Surrogate-model predictions

## m-hafnium oxide, Ba–Si defect pair (BaHf–SiO)
ML-predicted HSE06 results
binding energy E_b (> 0 is attractive) for (Ba_Hf–Si_O)^{2-} formed from Ba_Hf^{2-} + Si_O^{0}: 1.28 eV

## tetragonal zirconia in P42/nmc, Pd_i migration, tetragonal, +2 charge state
surrogate r²SCAN results
migration barrier: 2.29 eV